Estimates, from a fitted model

Columns: ML-estimated volume per atom [Å³]; ML-estimated energy of formation [eV/atom]
AlK<sub>2</sub>AgO<sub>3</sub>, 17.7 -2.0
SmAl7Cu3, 16.1 -0.33
Li<sub>3</sub>Ba<sub>2</sub>NbAs<sub>4</sub>, 25 -1.0
Na2KBiF6, 15.9 -2.7
ZnGeS3, 21 -0.68
Mn<sub>2</sub>BiAsO<sub>6</sub>, 13.7 -1.7
Cu<sub>0.9</sub>Co<sub>0.1</sub>H, 8.2 0.09
PH<sub>5</sub>C<sub>7</sub>O<sub>2</sub>, 10.7 -0.22